# A fitted model's guesses for known or invented materials

With ML-r²SCAN+rVV10, averaged at 300 K, we obtain for YScO3 in Pnma a direction-averaged hole mass of 1.9 m_0.